Estimates for ideal, clean interfaces

[ML-r2SCAN+rVV10] WC-type MoP(0001) deposited on orthorhombic Ca2SnO4(010) (remark: this method failed a lab check: work of separation): work per unit area to separate the interface into two free surfaces = 3.65 J/m²
[ML-r2SCAN+rVV10] CuPd(110) in contact with MnP-structured IrSi(011) (remark: this method has passed no lab check, and failed one on pairs that react): reversible work per unit area to separate the interface into two free surfaces = 3.27 J/m²